Machine-learning estimates, not calculations

| crystal | functional | remark | ideal work of separation [J/m^2] |
|---|---|---|---|
| LaSb (100) on a NbO (100) substrate | ML-r2SCAN+rVV10 | - | 1.7 |
| YGa2 (0001) on a Rh (110) substrate | ML-r2SCAN+rVV10 | - | 4.1 |
| TaB2 (10-12) on a RuSb2 (010) substrate | ML-r2SCAN+rVV10 | this method failed a lab check: work of separation | 2.3 |
| TbHg (100) on a Fe2O3 (01-12) substrate | ML-r2SCAN+rVV10 | this method failed a lab check: work of separation | 3.5 |
| OsO2 (110) (rutile type)/AgMg (110) interface | ML-r2SCAN+rVV10 | this method has passed no lab check, and failed one on pairs that react | 2.4 |
| P6/mmm HfB2(0001) on F-43m ZnTe(111)B | ML-r2SCAN+rVV10 | this method failed a lab check: work of separation | 2.4 |
| KZnF3 (110) on a Rb2HgO2 (001) substrate | ML-r2SCAN+rVV10 | - | 0.3 |
| P-3m1 Co2AlSi2(0001) on Fm-3m PtSn2(111) | ML-r2SCAN+rVV10 | - | 1.5 |
| Tc (0001) on a Bi2Se3 (0001) substrate | ML-r2SCAN+rVV10 | this method failed a lab check: work of separation | 2 |
| Fm-3m DyH2(111) on R-3m Sb2Te3(0001) | ML-r2SCAN+rVV10 | this method failed a lab check: work of separation | 0.9 |
| Cmmm Ta5B6(010) on Cmc21 WP2(010) | ML-r2SCAN+rVV10 | - | 3 |
| YB4 (001) on a LuMg (100) substrate | ML-r2SCAN+rVV10 | - | 5.5 |